Machine-learning estimates, not calculations

ML-estimated r2SCAN+rVV10 predicts that the cubic LaPd3(110)/hexagonal TaSi2(0001) interface has a work of separation W_sep of 3.75 J m⁻².

ML-estimated r2SCAN+rVV10 gives the TiAl3-type NbGa3(101)/tetragonal Zr5Te4(110) interface a work of separation W_sep of 1.35 J m⁻².

ML-estimated r2SCAN+rVV10 predicts that the orthorhombic ZrSi(010)/CuAu-type NbIr(110) interface has a work of separation W_sep of 4.07 J m⁻².

ML-estimated r2SCAN+rVV10 gives Im-3m Cs(110) on R-3c Cr2O3(0001) (remark: this method failed a lab check: work of separation) a work of separation W_sep of 1.61 J m⁻².

ML-estimated r2SCAN+rVV10 gives the tetragonal HfH2(101)/monoclinic Ba2ZnO3(010) interface (remark: this method failed a lab check: work of separation) a work of separation W_sep of 0.4 J m⁻².

ML-estimated r2SCAN+rVV10 predicts that the Mn5Si3-type Ti5Si3(10-10)/orthorhombic inverse perovskite Sr3SiO(010) interface (remark: this method failed a lab check: work of separation) has a work of separation W_sep of 1.62 J m⁻².

ML-estimated r2SCAN+rVV10 predicts that the CsCl-type TiTc(110)/stannite-type Ag2ZnSnS4(001) interface (remark: this method failed a lab check: work of separation) has a work of separation W_sep of 2.88 J m⁻².

ML-estimated r2SCAN+rVV10 gives P63/mcm Y5Ge3(10-10) on Pnma IrSi(101) a work of separation W_sep of 3.43 J m⁻².

ML-estimated r2SCAN+rVV10 gives the hexagonal C(0001)/SiC(110) (F-43m) interface (remark: this method failed a lab check: work of separation) a work of separation W_sep of 0.4 J m⁻².

ML-estimated r2SCAN+rVV10 gives I41/amd TbPO4(100) on Imma Ca3GeO(121) a work of separation W_sep of 1.17 J m⁻².

ML-estimated r2SCAN+rVV10 predicts that the monoclinic CoGe(100)/monoclinic Hf2Te(100) interface has a work of separation W_sep of 2.49 J m⁻².

ML-estimated r2SCAN+rVV10 gives I4/mmm In(101) on P4/mbm Ta3B2(100) a work of separation W_sep of 2.73 J m⁻².

ML-estimated r2SCAN+rVV10 predicts that the cubic Cs2PbCl6(110)/cubic Lu2Ti2O7(110) interface has a work of separation W_sep of 0.48 J m⁻².

ML-estimated r2SCAN+rVV10 predicts that the hexagonal MgB2(10-10)/B2 TbZn(100) interface has a work of separation W_sep of 3.61 J m⁻².

ML-estimated r2SCAN+rVV10 predicts that NiAl(110)/CdF2(110) (fluorite structure) (remark: this method failed a lab check: a work of adhesion's change between two substrates) has a work of separation W_sep of 1.42 J m⁻².

ML-estimated r2SCAN+rVV10 gives the monoclinic SrBi2O4(100)/cubic C(110) interface a work of separation W_sep of 0.62 J m⁻².

ML-estimated r2SCAN+rVV10 predicts that Cmcm YSi(111) on R-3m Ba2PCl(10-14) (remark: this method failed a lab check: work of separation) has a work of separation W_sep of 0.91 J m⁻².

ML-estimated r2SCAN+rVV10 gives the cubic Nb3Ge(110)/body-centered cubic W(110) interface a work of separation W_sep of 4.85 J m⁻².

ML-estimated r2SCAN+rVV10 predicts that the β-Co(110)/rhombohedral Sr2NI(0001) interface (remark: this method failed a lab check: work of separation) has a work of separation W_sep of 0.53 J m⁻².

ML-estimated r2SCAN+rVV10 predicts that the hexagonal La10Si8O3(10-10)/cubic RuAl(110) interface has a work of separation W_sep of 3 J m⁻².

ML-estimated r2SCAN+rVV10 predicts that the hexagonal Hf5Ge3(0001)/hexagonal Zr5Al3C(0001) interface has a work of separation W_sep of 4.61 J m⁻².

ML-estimated r2SCAN+rVV10 gives the cubic ZrMo2(111)/tetragonal TiAl3(001) interface a work of separation W_sep of 4.58 J m⁻².

ML-estimated r2SCAN+rVV10 gives the hexagonal TaB2(0001)/monoclinic HfTe3(001) interface a work of separation W_sep of 1.92 J m⁻².

ML-estimated r2SCAN+rVV10 gives the Cu3Au-type VIr3(100)/tetragonal TiAl3(001) interface a work of separation W_sep of 6.5 J m⁻².